# Properties predicted by machine learning for possibly hypothetical materials (not calculations)

| compound | space group | theory | result |
|---|---|---|---|
| KSbF5 | Cm, no. 8 | ML-HSE06 | predicted band gap 4.93 eV |
| SeRh2P2 | Cmcm | ML-r2SCAN | shear modulus 65 GPa |